compound; space group; case; theory; remark; result
FeNi4SnTe2; R3m; -; ML-r²SCAN; -; modulus of rigidity 26.9 GPa
ZrAu6Al2; No. 164; (01-13)-oriented surface; ML-r²SCAN; -; workfunction 4.65 eV
Mn6In3Ag3Bi2Te3S12; No. 8; In vacancy (V_In); ML-r2SCAN+rVV10 with HSE06 band edges; further charges may be stable; (1−/0) acceptor level above the valence band 0.32 eV
a-TiHfSiAlOx (Ti:Hf:Si:Al = 30:28:26:16); -; -; ML-r²SCAN; a learned potential made the glass; total dielectric constant (electronic + ionic) 12.9
LiBr (100)/NiF2 (100); -; -; ML-r2SCAN+rVV10 with HSE06 band edges; -; valence band offset of LiBr with respect to NiF2 1.73 eV
LuTaO4 (010)/Cu2CdSnS4 (001) interface; -; -; ML-r2SCAN+rVV10; this method failed a lab check; ideal work of separation 0.52 J/m²
NbP (001)/KHgF3 (100) interface; -; -; ML-r2SCAN+rVV10; this method failed a lab check; ideal work of separation 4.31 J/m²
a-SiO2/(C,La)O_x/a-HfO2 (C:La = 75:25 in the interlayer); -; -; ML-r²SCAN; "a learned potential made the glass; this method failed a lab check; the HfO2 is largely crystalline"; ΔV_T -0.660 V
HgPdTeO6; P-1; at 300 K; ML-r²SCAN; -; isotopically pure lattice thermal conductivity 6.0 W/(m K)
Si (001) with a CuAl overlayer, with Ca segregation; -; -; ML-r2SCAN with HSE06 band edges; this method failed a lab check; barrier height Φ_Bn 0.29 eV
Cr2Mg2C; No. 194; neutral C vacancy (V_C), C-rich regime; ML-r²SCAN; -; E_form 1.81 eV
amorphous ZrO2 covered by Re3Lu; -; -; ML-r²SCAN; "a learned potential made the glass; this method failed a lab check"; effective work function (EWF) 3.66 eV
amorphous hafnium silicon titanium oxide (Hf0.47Si0.29Ti0.24O2); -; -; ML-r2SCAN with HSE06's shift; "a learned potential made the glass; this method failed a lab check"; estimated Tauc gap 4.40 eV
ordered Zn0.75Hg0.25S; No. 215; temperature: 300; ML-r²SCAN; -; isotopically pure average lattice thermal conductivity at 300 K (r2SCAN, BTE) 5.0 W/(m K)
Cd4Al6O12Te; I-43m; -; ML-r2SCAN+rVV10; -; formation energy per atom -2.57 eV atom⁻¹
Mg14ZnCoO16; No. 47; (0 0 1)-oriented surface; ML-r2SCAN+U; -; valence band maximum below the vacuum level 4.37 eV